Surrogate-model predictions for materials that may not exist (not calculations)

With ML-r²SCAN, we obtain for the Ge (111)–LaSi$_2$ interface an interface energy of -0.14 J/m².
Calculations on the AlN (000$\bar{1}$)–Er$_3$Si$_5$ interface with ML-r²SCAN yield an interface energy of 1.27 J/m².
Calculations on Ti2Cu3 on InAlAs2(001) with ML-r²SCAN yield an interface energy of -0.11 J/m².
With ML-r²SCAN, we obtain for the GaN (10$\bar{1}$0)–ScSb interface an interface energy of 0.37 J/m².
Calculations on the CdSe (0001)–ScAs interface with ML-r²SCAN yield an interface energy of -0.34 J/m².
Calculations on the SiGe (110)–Ti$_5$Ge$_3$ interface with ML-r²SCAN yield an interface energy of 0.80 J/m².
With ML-r²SCAN, we obtain for the diamond (111)–Zr$_5$Ge$_3$ interface an interface energy of 3.18 J/m².
Calculations on the AlAs (110)–V$_3$Ge interface with ML-r²SCAN yield an interface energy of 1.15 J/m².
With ML-r²SCAN, we obtain for the AlP (110)–α-FeSi$_2$ interface an interface energy of 1.78 J/m².
With ML-r²SCAN, we obtain for YGe on 3C-SiC(110) an interface energy of 1.96 J/m².
With ML-r²SCAN, we obtain for the GaN (0001)–Pt$_3$Pb interface an interface energy of 0.47 J/m².
With ML-r²SCAN, we obtain for Sc on Ga2AsP(110) an interface energy of -3.15 J/m².
With ML-r²SCAN, we obtain for the CdS (10$\bar{1}$0)–CuAl interface an interface energy of 0.58 J/m².
Calculations on Pd5B2 on InAlAs2(001) with ML-r²SCAN yield an interface energy of 0.54 J/m².
With ML-r²SCAN, we obtain for the AlAs (001)–TaB$_2$ interface an interface energy of 1.43 J/m².
With ML-r²SCAN, we obtain for the GaSb (110)–ZrAl$_3$ interface an interface energy of 1.04 J/m².
With ML-r²SCAN, we obtain for the Ge (111)–VGe$_2$ interface an interface energy of 1.22 J/m².
Calculations on the Si (111)–WC interface, with interfacial P with ML-r²SCAN yield an interface energy of 1.98 J/m².
With ML-r²SCAN, we obtain for the InP (100)–VNi$_3$ interface an interface energy of 0.34 J/m².
With ML-r²SCAN, we obtain for the Si (111)–AuSb$_2$ interface an interface energy of 0.59 J/m².
With ML-r²SCAN, we obtain for the AlP (001)–Hf$_5$Si$_3$ interface an interface energy of 0.68 J/m².
Calculations on the Si (100)–WB$_2$ interface, with interfacial B with ML-r²SCAN yield an interface energy of 1.58 J/m².
Calculations on the AlAs (110)–SrGe interface with ML-r²SCAN yield an interface energy of -0.11 J/m².
With ML-r²SCAN, we obtain for the GaSb (100)–MgIn interface an interface energy of 0.27 J/m².